A fitted model's guesses for possibly hypothetical materials

When BaGe6N8 in Imm2 is calculated with ML-DFT-r2SCAN, the largest longitudinal piezoelectric voltage constant is 34 mV m/N.
When Pd4CuGa3 in P4/mmm is calculated with ML-DFT-r2SCAN, the Im ε_inter at ħω = 1 eV is 16.1.